MnTiF6 [C2/m] / ML-r2SCAN+rVV10 / universal anisotropy index: 6.1
ZrNiSn (zirconium nickel stannide) [F-43m], Sb on the Sn site, in the growth environment that most promotes this defect / ML-r2SCAN with HSE06 band edges (remark: further charges may be stable) / formation energy with Fermi level at valence band top (charge -1): 1.68 eV
intermetallic AlCoGa₅ [P4/mmm] / ML-r2SCAN meta-GGA / interband ε2 (1 eV): 45.4
PtSc₄Se₂S [P2/m] / ML-r2SCAN meta-GGA / isochoric specific heat at 298 K: 0.328 J/(g K)